Values estimated by a neural network for real and hypothetical materials (not simulated directly):

We ran ML-r²SCAN on trigonal Ra3SrSi2O8 [P-3m1] (temperature: 300) and found that its average lattice thermal conductivity κL at 300 K without isotope scattering (Boltzmann transport equation, r2SCAN) is 1.02 W/(m·K).

We ran ML-r2SCAN+rVV10 on B3 calcium selenide and found that its average lattice thermal conductivity κL at 300 K without isotope scattering (Boltzmann transport equation, r2SCAN) is 7.0 W/(m·K).